Estimated by a model fitted to DFT

| Formula | System | Method | Binding energy of the complex formed via Si_O(0) + v_Hf(-4) → Si_O–v_Hf(-4) [eV] |
|---|---|---|---|
| monoclinic HfO2 | empty Hf lattice site and Si occupying one O site on neighbouring sites | ML-estimated HSE06 | 2.31 |